{"formula": "MoSi₄(110)", "sg": "Im3̄m", "xc": "ML-DFT-r2SCAN", "work function [eV]": 4.51}